Estimates for ideal, clean interfaces

With ML-predicted r2SCAN+rVV10, we obtain for R-3m PtTe(0001) deposited on P-3m1 CaCd2As2(0001) (remark: this method failed a lab check: work of separation) a work of separation W_sep of 0.56 J/m^2.

Calculations on Fm-3m SnF3(100) on Pnnm CaCl2(100) with ML-predicted r2SCAN+rVV10 yield a work of separation W_sep of 0.43 J/m^2.